Machine-learning estimates, not calculations

{"formula": "TiIr₃ (100) (Pm3̄m) on a LaRu₂ (100) (Fd3̄m) substrate", "xc": "estimated r2SCAN+rVV10", "work of separation [J/m²]": 4.69}
{"formula": "Ti₂AlC (0001) (P6₃/mmc) on a HgIn (011̄2) (R3̄m) substrate", "xc": "estimated r2SCAN+rVV10", "work of separation [J/m²]": 3.12}